Estimated by a model fitted to DFT

| formula | theory | remark | interfacial work of separation [J/m2] |
|---|---|---|---|
| cubic Na2S (111)/orthorhombic Ag3AsS4 (010) junction | ML-estimated r²SCAN+rVV10 | - | 0.37 |
| cubic Nb3Ge (100)/rhombohedral Pt3Te4 (0001) junction | ML-estimated r²SCAN+rVV10 | - | 2.17 |
| P63/mcm Nb5N6(10-12) on I4/mmm TiAl3(101) | ML-estimated r²SCAN+rVV10 | - | 3.4 |
| orthorhombic W2C (101)/orthorhombic SrSi6N8 (110) junction | ML-estimated r²SCAN+rVV10 | this method failed a lab check: work of separation | 3.79 |